{"compound": "orthorhombic LiRa(CO₃)(OF)", "space_group": "Pmn2₁", "method": "ML-r2SCAN", "highest zone-center longitudinal optical phonon frequency [cm^-1]": 1552}